# Estimates from a network trained on simulations for known or invented materials (not calculations)

Within ML-r²SCAN with hybrid band edges, the a-Al<sub>0.9</sub>Ba<sub>0.1</sub>O<sub>1.05</sub>N<sub>0.26</sub>/1L-WSe<sub>2</sub> insulator-semiconductor interface (remark: a learned potential made the glass; this method failed a lab check) is found to have a conduction-band offset ΔE<sub>c</sub> (barrier for electrons) of 1.75 eV.